InCr3Se3 in P6_3/m, hexagonal by ML-r2SCAN+rVV10 → mean linear CTE at 300 K 20.4 ×10⁻⁶ K⁻¹
Y4WGa3 in Pmm2 by ML-r2SCAN, quasi-harmonic to first order → r2SCAN-calculated average linear thermal expansivity at T = 300 K 10.6 ×10⁻⁶ K⁻¹
Mn4O3F2 in F-43m, cubic by ML-r2SCAN+U → mean linear CTE at 300 K 8.3 ×10⁻⁶ K⁻¹
Mn3ZnN in Pm-3m, cubic by ML-r2SCAN → mean linear CTE at 300 K 11.6 ×10⁻⁶ K⁻¹